Every entry in this file is a machine-learned estimate of what the listed functional would return, not a calculated or measured result. Some random noise has been added.

Here the defect-defect binding energy for the Co interstitial in the first coordination shell of substitutional C in germanium (remark: all defects neutral) is given by ML-HSE06 as 1.3 eV.
The entry for a layer of Sb(0001) on a substrate of Sr-ended cubic perovskite-type SrMoO3(001) with H at 1.14 monolayer coverage sandwiched between them (remark: not checked against measurements) records the ML-r2SCAN relaxed adhesion energy (work per area to split the interface, minimized over which surface keeps the impurity) as 0.25 J/m2.
Evaluating the neutral-state binding energy for the nearest-neighbour configuration of Pd occupying one W site and Cu at an interstitial site in WSe2 (P63/mmc) with ML-HSE06 gives about 1.40 eV.
Note that the ML-HSE06 neutral-pair binding energy for an extra Ta atom between lattice sites in the first coordination shell of a vacant Ga site in GaAs (F-43m) is about 4.1 eV.
The segregation energy (energy change on moving the dopant from inside the semiconductor to its most stable interface site) obtained with ML-r2SCAN for one Al atom in place of a host Si atom in the interfacial region of NiGe (MnP type)/Si(110) (remark: an idealized interface) is about -1.4 eV.
Within ML-r2SCAN, the dopant segregation energy for one Ni atom in an interstitial position at the plane of contact between amorphous La0.6Al0.4O1.5 and Ge(001) (remark: an idealized interface; a learned potential made the glass) comes to about -1.36 eV.
The interstitial binding energy (relative to the existing neutral cluster and a distant neutral interstitial, positive if bound) for an extra Au atom between lattice sites held at a single C2V defect in germanium, according to ML-HSE06, is about 4.6 eV.
Within the ML-HSE06 approximation, the binding energy (energy released when two neutral defects form a neutral pair) for monolayer WSe2 with one Al atom in place of a host W atom sitting right next to the Sb-on-Se substitution takes the value about 0.5 eV.
Checked the ML-HSE06 pair binding energy (neutral charge states, negative if unbound) for the F interstitial and an extra F atom between lattice sites on neighbouring sites in InP (F-43m) and got 0.6 eV.
Here the segregation energy (final minus initial energy as the dopant leaves the semiconductor interior for the best interface site) for Bi at a site normally held by Ge sitting between the Er3Si5 film and the Ge(001) surface (remark: an idealized interface) is given by ML-r2SCAN as -1.4 eV.
The interfacial work of separation (both surfaces relaxed, impurity retained by the one that binds it more strongly) for Mo(110) on ScB2(10-11) (aluminium diboride structure) with 11.9 N atoms per square nanometre between them (remark: not checked against measurements), according to ML-r2SCAN, is 3.7 J/m².
The ML-r2SCAN+rVV10 result for the interfacial work of separation (both surfaces relaxed, impurity retained by the one that binds it more strongly) of Au(111)/Pd-ended PdCoO2(0001) (delafossite structure) with Cl at 0.57 monolayer coverage between film and substrate (remark: this method has passed no lab check, and failed one on pairs that react) is 0.8 J/m2.
The table lists the ML-r2SCAN minimum segregation energy (interface minus semiconductor interior, at the most favourable site) for one Ru atom in an interstitial position at the interface of amorphous SiO1.22N0.52 on Si(001) (remark: an idealized interface; a learned potential made the glass) as about -0.44 eV.
ML-HSE06 predicts the defect-pair binding energy (all species neutral, positive for attraction) for the nearest-neighbour pair of the Ta_Ti substitutional defect and one Au atom in an interstitial position in TiO2 (P42/mnm) to be 2.0 eV.
Method: ML-HSE06; property: overall cluster binding energy (all species neutral, positive when more stable than the fully separated parts); structure: the Sn2TeV complex in Ge; value: about 3.3 eV.
The predicted pairwise binding energy for one Pd atom in an interstitial position in the first coordination shell of B at an interstitial site in fluorite CeO2 (remark: all defects neutral), using ML-HSE06, is about 0.40 eV.
What does ML-HSE06 give for the pair binding energy (energy of the isolated neutral defects minus that of the neutral pair) of the nearest-neighbour configuration of one F atom in an interstitial position and interstitial Ni in GaP? about 1.36 eV.
